Neural-network predictions for known or invented materials (not calculations):

With ML-r²SCAN, we obtain for monoclinic RbBa6POs2N8 in P21 an ε(0) of 17.7.

Calculations on trigonal Rb2ZrF6 in P-3m1 with ML-r²SCAN yield an ε(0) of 7.8.

Calculations on HfSiO4 with a Pb3Ba metal gate, with 7 interfacial O atoms per nm² with ML-r²SCAN (remark: a learned potential made the glass) yield an ideal work of separation with unrelaxed surfaces of 2.02 J/m2.

Calculations on P63/mmc Ru(0001) on Pmc21 ScAlN2(010) [wurtzite (10-10)] with ML-r2SCAN+rVV10 (remark: this method failed a lab check) yield an interfacial work of separation of 2.58 J/m2.

Calculations on the monoclinic Li3PaSe4 (111) surface in P2/c (from the bulk band edges) with ML-HSE yield an ionization potential (IP) of 6.05 eV.

Calculations on the tetragonal Ca2MgN2 (110) surface in I4/mmm with ML-r2SCAN+rVV10 yield an ionization potential (IP) of 3.40 eV.

Calculations on tetragonal KNaLiPS4 in I-4 with ML-r2SCAN+rVV10 yield an orientation-averaged linear expansion coefficient α(300 K) of 25.3 ppm/°C.

With ML-HSE, we obtain for the monoclinic Fe2V4O13 (10-2) surface in P21/c (from the bulk band edges) an ionization potential (IP) of 9.47 eV.

Calculations on the orthorhombic Sc2O3 (111) surface in Pbcn with ML-r²SCAN yield an E_surf of 1.43 J/m2.

With ML-r²SCAN, we obtain for tetragonal CuMnO4 in I41md a predicted energy band gap of 0.00 eV.

With ML-r²SCAN, we obtain for rhombohedral Nb9Sn4C6 in R-3m a formation energy per atom of -0.50 eV per atom.

Calculations on Fr2Ac2CeSe6 in C2/m with ML-r2SCAN+rVV10 yield a hole mass of 2.25 mₑ.